Estimates from a network trained on simulations for known or invented materials.

an ML model of the study of a defect (r2SCAN+rVV10, against HSE06's band edges) run on Zn4MgBa2Te3S4 (space group P312), aluminum interstitial (remark: further charges may be stable) finished: E_f(defect) at EF = (EV + EC)/2 for the most favorable chemical potentials = 2.3 eV
ML-DFT-r2SCAN run on Tl impurity in Al at T = 700 K finished: grain boundary segregation free energy = -0.7 eV
ML-DFT-r2SCAN run on MgGa2Ge (space group P4/mmm) finished: compression modulus = 61 GPa
ML-r2SCAN+rVV10 with HSE06 band edges run on NaF (100) (Fm-3m) on ZnS (100) (Fm-3m) finished: valence band lineup (NaF measured from ZnS) = -4.3 eV